crystal; space group; functional; E_form [eV atom⁻¹]
CsTlSnS3; C222; ML-r2SCAN+rVV10; -0.84